formula	symmetry	theory	result
Cs3ThF7	Cm	ML-r²SCAN	effective mass (holes) 16.0 m₀
dibarium titanate	I4/mmm	ML-r²SCAN	average linear thermal expansion coefficient at room temperature 12.0 ppm/K
CuHg2AlTe4	I-4	ML-r²SCAN	E_form -0.31 eV atom⁻¹
Nb(100)/ML h-BN contact	-	ML-r²SCAN+rVV10	unrelaxed interfacial cleavage energy 1.08 J m-2